Machine-learning estimates, not calculations

w-AlN, C dopant on an Al site adjacent to a Sc dopant on an Al site (C<sub>Al</sub>–Sc<sub>Al</sub>) by estimated HSE06 (remark: shallow levels aren't counted) -> double donor level (+2/+1) above E<sub>v</sub> 0.44 eV
α-Al<sub>2</sub>O<sub>3</sub> (R-3c, rhombohedral), P dopant on an O site adjacent to Fe at an interstitial site (P<sub>O</sub>–Fe<sub>i</sub>) by ML-HSE06 (remark: shallow levels aren't counted) -> transition level (+8/+6) above E<sub>v</sub> 0.06 eV
zinc-blende GaAs (F-43m, cubic), Ni dopant on a Ga site adjacent to a Ti dopant on a Ga site (Ni<sub>Ga</sub>–Ti<sub>Ga</sub>) by surrogate HSE06 -> binding energy E<sub>b</sub> (Ni<sub>Ga</sub> (q = -1) + Ti<sub>Ga</sub> (q = 0) → (Ni<sub>Ga</sub>–Ti<sub>Ga</sub>) (q = -1), isolated defects minus complex) 0.02 eV
diamond cubic Si (Fd-3m), interstitial C next to interstitial Na by ML-HSE06 -> binding energy E<sub>b</sub> (neutral defects, isolated defects minus complex) 1.2 eV
c-BN, Ti dopant on a B site adjacent to H at an interstitial site (Ti<sub>B</sub>–H<sub>i</sub>) by ML-estimated HSE06 -> binding energy E<sub>b</sub> (Ti<sub>B</sub> (q = 0) + H<sub>i</sub> (q = +1) → (Ti<sub>B</sub>–H<sub>i</sub>) (q = +1), isolated defects minus complex) 1.25 eV
ceria (CeO<sub>2</sub>), Zn dopant on a Ce site adjacent to Fe at an interstitial site (Zn<sub>Ce</sub>–Fe<sub>i</sub>) by ML-estimated HSE06 (remark: shallow levels aren't counted) -> transition level (+4/+3) above E<sub>v</sub> 0.52 eV
monoclinic ZrO<sub>2</sub>, O vacancy adjacent to Fe at an interstitial site (V<sub>O</sub>–Fe<sub>i</sub>) by surrogate HSE06 (remark: shallow levels aren't counted) -> acceptor level (0/−1) above E<sub>v</sub> 4.78 eV
monoclinic HfO<sub>2</sub>, W dopant on a Hf site adjacent to Li at an interstitial site (W<sub>Hf</sub>–Li<sub>i</sub>) by ML-estimated HSE06 -> binding energy E<sub>b</sub> (W<sub>Hf</sub> (q = +1) + Li<sub>i</sub> (q = +1) → (W<sub>Hf</sub>–Li<sub>i</sub>) (q = +2), isolated defects minus complex) -0.05 eV
InGaZnO<sub>4</sub> (P2/m, monoclinic), Sb dopant on an In site adjacent to a Ta dopant on a Zn site (Sb<sub>In</sub>–Ta<sub>Zn</sub>), chemically ordered alloy by surrogate HSE06 -> binding energy E<sub>b</sub> (neutral defects, isolated defects minus complex) -0.42 eV
sphalerite-type CdTe, P dopant on a Te site adjacent to Na at an interstitial site (P<sub>Te</sub>–Na<sub>i</sub>) by ML-predicted HSE06 -> binding energy E<sub>b</sub> (P<sub>Te</sub> (q = -1) + Na<sub>i</sub> (q = +1) → (P<sub>Te</sub>–Na<sub>i</sub>) (q = 0), isolated defects minus complex) 0.47 eV
zinc-blende ZnS, diffusion of interstitial Sb, -1 charge state by surrogate HSE06 -> migration barrier 0.77 eV
rock-salt MgO, diffusion of interstitial Co, +2 charge state by ML-predicted HSE06 -> migration barrier 0.56 eV
4H-SiC, S dopant on a C site adjacent to a S dopant on a C site (S<sub>C</sub>–S<sub>C</sub>) by ML-estimated HSE06 -> binding energy E<sub>b</sub> (S<sub>C</sub> (q = +1) + S<sub>C</sub> (q = +1) → (S<sub>C</sub>–S<sub>C</sub>) (q = +2), isolated defects minus complex) 0.28 eV
α-quartz GeO<sub>2</sub> (P3<sub>1</sub>21, trigonal), Ti dopant on a Ge site adjacent to a W dopant on a Ge site (Ti<sub>Ge</sub>–W<sub>Ge</sub>) by ML-HSE06 (remark: shallow levels aren't counted) -> double donor level (+2/+1) above E<sub>v</sub> 2.88 eV
cuprite Cu<sub>2</sub>O, diffusion of interstitial Al, +1 charge state by ML-estimated r²SCAN -> migration barrier 0.85 eV
wurtzite ZnO (P63mc), Ga on Zn's site next to Mo on Zn's site by surrogate HSE06 -> binding energy E<sub>b</sub> (Ga<sub>Zn</sub> (q = +1) + Mo<sub>Zn</sub> (q = +1) → (Ga<sub>Zn</sub>–Mo<sub>Zn</sub>) (q = +2), isolated defects minus complex) -0.46 eV
Nb (Im-3m), Au migration by the vacancy mechanism, bcc, on Nb's site, paired with a vacancy of Nb by ML-estimated r²SCAN -> migration barrier 1.24 eV
ZnTe (F-43m), As migration by the interstitial mechanism, zinc-blende, charge +2 by ML-predicted HSE06 -> migration barrier 0.88 eV
sinoite (Si<sub>2</sub>N<sub>2</sub>O), O-on-N antisite adjacent to a S dopant on a N site (O<sub>N</sub>–S<sub>N</sub>) by ML-HSE06 (remark: shallow levels aren't counted) -> transition level (0/−2) above E<sub>v</sub> 5.39 eV
rhombohedral perovskite LaAlO<sub>3</sub>, Be dopant on an Al site adjacent to a Zn dopant on a La site (Be<sub>Al</sub>–Zn<sub>La</sub>) by ML-estimated HSE06 (remark: shallow levels aren't counted) -> acceptor level (0/−1) above E<sub>v</sub> 0.95 eV
bixbyite In2O3 (Ia-3), interstitial Cr next to interstitial K by estimated HSE06 (remark: shallow levels aren't counted) -> double donor level (+2/+1) above E<sub>v</sub> 2.14 eV
bulk 2H-WS<sub>2</sub>, diffusion of interstitial Cl, -1 charge state by estimated r²SCAN -> migration barrier 1.08 eV
YOF (R-3m), Br migration by the interstitial mechanism, rhombohedral, charge +1 by ML-estimated r²SCAN -> migration barrier 1.23 eV
TiSi2 (Fddd), Ru migration by the vacancy mechanism, C54, on Si's site, paired with a vacancy of Si by ML-r²SCAN -> migration barrier 1.43 eV
wurtzite BeO, diffusion of the W<sub>Be</sub>-V<sub>Be</sub> complex, +2 charge state by ML-r²SCAN -> migration barrier 2.97 eV
alpha-GaN, S dopant on a N site adjacent to Mn at an interstitial site (S<sub>N</sub>–Mn<sub>i</sub>) by ML-estimated HSE06 -> binding energy E<sub>b</sub> (Fermi energy at the valence band edge, isolated defects minus complex) -1.88 eV
zinc-blende SiGe (F-43m, cubic), Be dopant on a Ge site adjacent to Be at an interstitial site (Be<sub>Ge</sub>–Be<sub>i</sub>), chemically ordered alloy by ML-estimated HSE06 -> binding energy E<sub>b</sub> (Be<sub>Ge</sub> (q = -2) + Be<sub>i</sub> (q = +2) → (Be<sub>Ge</sub>–Be<sub>i</sub>) (q = 0), isolated defects minus complex) 1.89 eV
ZB InP, Li dopant on an In site adjacent to a P-on-In antisite (Li<sub>In</sub>–P<sub>In</sub>) by ML-estimated HSE06 -> binding energy E<sub>b</sub> (Li<sub>In</sub> (q = -1) + P<sub>In</sub> (q = +2) → (Li<sub>In</sub>–P<sub>In</sub>) (q = +1), isolated defects minus complex) 0.92 eV
CuAu-I ordered InGaAs<sub>2</sub> (P-4m2, tetragonal), As vacancy adjacent to Cr at an interstitial site (V<sub>As</sub>–Cr<sub>i</sub>), chemically ordered alloy by ML-predicted HSE06 -> binding energy E<sub>b</sub> (neutral defects, isolated defects minus complex) 0.73 eV
HfZrO<sub>4</sub> (Pc, monoclinic), Mg dopant on a Zr site adjacent to H at an interstitial site (Mg<sub>Zr</sub>–H<sub>i</sub>), chemically ordered alloy by estimated HSE06 (remark: shallow levels aren't counted) -> transition level (−1/−3) above E<sub>v</sub> 4.44 eV
zinc-blende ZnSe, diffusion of interstitial Mo, +1 charge state by estimated HSE06 -> migration barrier 0.95 eV
β-Ga<sub>2</sub>O<sub>3</sub> (C2/m, monoclinic), Br dopant on an O site adjacent to a C dopant on a Ga site (Br<sub>O</sub>–C<sub>Ga</sub>) by ML-predicted HSE06 (remark: shallow levels aren't counted) -> triple donor level (+3/+2) above E<sub>v</sub> 0.16 eV